AlInLaMg (space group #216) was studied in ML-r²SCAN, where its imaginary part of the interband dielectric function at 3 eV equals 12.0.

Co20Sc19SiTi3 (space group #160) was studied in ML-r²SCAN, where its imaginary part of the interband dielectric function at 3 eV equals 18.4.

Within ML-r²SCAN, CaHf5P6 (space group #12) is found to have an imaginary part of the interband dielectric function at 3 eV of 9.9.

Ga2Rh3 (space group #12) was studied in ML-r²SCAN, where its imaginary part of the interband dielectric function at 3 eV equals 12.3.

In2Pd (space group #191) was studied in ML-r²SCAN, where its imaginary part of the interband dielectric function at 3 eV equals 9.3.

Au2BaBi2 (space group #129) was studied in ML-r2SCAN+rVV10, where its imaginary part of the interband dielectric function at 3 eV equals 12.2.

Cr14Cu3S28V (space group #164) was studied in ML-r²SCAN, where its imaginary part of the interband dielectric function at 3 eV equals 9.8.

As3KSb3Si18 (space group #141) was studied in ML-r²SCAN, where its imaginary part of the interband dielectric function at 3 eV equals 13.3.